Estimates, from a fitted model

# ML-estimated bulk modulus K [gigapascals]; ML-estimated enthalpy of formation ΔH_f [eV atom⁻¹]; ML-estimated characteristic Debye temperature [K]
Mn0.9408Ce0.0392Mg0.01Ca0.01CO3 | 110 -1.89 510
Li0.3La2Cu0.7O4 | 120 -3.04 386
TiAl3RhS8 | 77 -1.21 403
CGdH2Ni2 | 120 -0.41 388
Y2Ge7CN10 | 130 -0.51 498
MgAs2O6 | 150 -1.90 622
ErB2N2 | 170 -1.27 561
Co5Si4 | 200 -0.45 556
YCdIn | 67 -0.51 264
Ba3PrS4 | 54 -2.35 248
Sr0.65Ca0.35Al2Ge2 | 61 -0.45 337
B12Se0.8S0.2 (R-3m, no. 166) | 160 -0.23 1106
SmAlSe3 | 56 -1.64 241
YbTe2O4 | 53 -1.96 249
As17Cl10 | 15 -0.34 170
EuRu2 | 130 -0.13 216